ML estimates for possibly hypothetical materials (not simulated directly)

Q: What does ML-r2SCAN meta-GGA give for Ga2Y8Pm3Si11 (space group Pmm2, #25)?
A: The plasma frequency is 2.94 eV.

Q: What does ML-r2SCAN meta-GGA give for LaPt2Si3 (space group I4/mmm)?
A: The plasma frequency is 4.05 eV.

Task: estimate the ML-r2SCAN meta-GGA result for TiNbAlC (space group Amm2).
Answer: plasma frequency 2.97 eV

Task: estimate the ML-r²SCAN+rVV10 result for TlNiTe2 (space group R-3m, #166).
Answer: plasma frequency 3.92 eV